Task: estimate the ML-HSE06 + spin-orbit coupling result for the junction between Si0.125Ge0.875 and MgS0.8125Se0.1875 (substrate: Ge(001)).
Answer: estimated band gap of MgS0.8125Se0.1875 4.02 eV

Q: What does ML-HSE06 + spin-orbit coupling give for In0.25Ga0.75As0.3125Sb0.6875/InAs0.3125P0.6875 on InAs0.5625P0.4375(001)?
A: The estimated band gap of InAs0.3125P0.6875 is 0.93 eV.